Rough figures, taken from calculations and perturbed at random.

Checked the approximate r2SCAN with HSE06 band edges Schottky barrier height for holes for 4H-SiC(0001) with a TaPt2 overlayer (remark: this method failed its lab check) and got about 1.83 eV.
What does approximate r2SCAN with HSE06 band edges give for the Schottky barrier height for holes of Si(001) with a TiSi2 overlayer, with Bi segregated at the interface (remark: this method failed its lab check)? 1.29 eV.
The approximate r2SCAN+rVV10 with HSE06 band edges prediction for the Schottky barrier height for holes of a hexagonal AuSn(0001) contact on cubic SiGe(110) (remark: this method failed a lab check: a barrier's change between two metals on one substrate) is -0.04 eV.
We consider the amorphous Sm0.9Nb0.1O1.16N0.29/GaN interface (remark: a learned potential made the glass; 4f levels left out), for which the approximate r2SCAN with hybrid band edges ΔEv (barrier for holes from GaN into Sm0.9Nb0.1O1.16N0.29) is -0.6 eV.
For the Schottky barrier height for holes for a CsCl-type HoHg(100) contact on orthorhombic Bi2S3(100) (remark: this method failed a lab check: a barrier's change between two metals on one substrate; 4f levels left out), the approximate r2SCAN+rVV10 with HSE06 band edges value is about 2.0 eV.
For In2AsP(110) with an Er3Si5 overlayer (remark: this method failed a lab check: a barrier's change between two contacts on one III–V crystal; this method failed a lab check: a barrier's change between two nitrides or other such compounds on Si or Ge; 4f levels left out), the Schottky barrier height for holes at the approximate r2SCAN with HSE06 band edges level of theory is about 1.1 eV.
We consider the NiSc–amorphous Al2O3 interface (remark: a learned potential made the glass; doubtful), for which the approximate r2SCAN with HSE06 band edges Schottky barrier height for holes is 5.20 eV.
In this work, the Schottky barrier height for holes for CuS2 on SiGe(001) (remark: this method failed its lab check) at the approximate r2SCAN with HSE06 band edges level is about 0.40 eV.
Turning to the Sr–amorphous SiO2 interface (remark: a learned potential made the glass; doubtful), the approximate r2SCAN with HSE06 band edges Schottky barrier height for holes amounts to about 6.66 eV.
Within the approximate r2SCAN with hybrid band edges approximation, the ΔEv (barrier for holes from GaN into Ta0.9Ti0.1O2.45) for the amorphous Ta0.9Ti0.1O2.45/GaN interface (remark: a learned potential made the glass) takes the value about 1.62 eV.
With approximate r2SCAN with HSE06 band edges, the Schottky barrier height for holes for the crystalline Zr3ScC4–amorphous HfO2 interface (remark: a learned potential made the glass; doubtful) is about 4.38 eV.
In approximate r2SCAN with HSE06 band edges, the Schottky barrier height for holes associated with Ca3Au on CdSe(10-10) (remark: this method failed its lab check) is 2.66 eV.
The entry for the amorphous Ta0.9Sn0.1O2.45/GaN interface (remark: a learned potential made the glass) records the approximate r2SCAN with hybrid band edges ΔEv (barrier for holes from GaN into Ta0.9Sn0.1O2.45) as about 1.71 eV.
With the approximate r2SCAN with HSE06 band edges functional, the Schottky barrier height for holes for In2AsP(001) with a Mo3Si overlayer (remark: this method failed a lab check: a barrier's change between two contacts on one III–V crystal; this method failed a lab check: a barrier's change between two nitrides or other such compounds on Si or Ge) works out to about 0.80 eV.
Modelling a hexagonal V2AlC(0001) contact on orthorhombic GdAlO3(100) (remark: this method failed a lab check: a barrier's change between two metals on one substrate; 4f levels left out) with approximate r2SCAN+rVV10 with HSE06 band edges, one finds that the Schottky barrier height for holes is 4.52 eV.
Estimated Schottky barrier height for holes for a trigonal HfTe2(0001) contact on rhombohedral Bi2GeTe4(0001) (remark: this method failed a lab check: a barrier's change between two metals on one substrate) (approximate r2SCAN+rVV10 with HSE06 band edges): 0.62 eV.
In the case of the amorphous Y0.9Mg0.1O1.45/4H-SiC interface (remark: a learned potential made the glass), the ΔEv (barrier for holes from 4H-SiC into Y0.9Mg0.1O1.45) from approximate r2SCAN with hybrid band edges is about 2.62 eV.
